Values estimated by a neural network for known or invented materials.

Within ML-r²SCAN, Mg2AlNbO6 in R-3m is found to have a Young's modulus of 218 GPa.